Estimated by a model fitted to DFT

Crystal  Symmetry  System  Theory  Result
corundum (Al2O3)  -  Ca-for-Al substitution complexed with a Sr-for-Al substitution  ML-hybrid DFT (HSE06)  E_b for Ca_Al^× + Sr_Al^× -> (Ca_Al–Sr_Al)^× (energy released on pairing) 0.93 eV
zinc-blende ZnSe  F-43m  Zn on Se's site next to a vacancy of Zn  ML-hybrid DFT (HSE06)  E_b for Zn_Se^× + Va_Zn′′ -> (Zn_Se–Va_Zn)′′ (energy released on pairing) 0.83 eV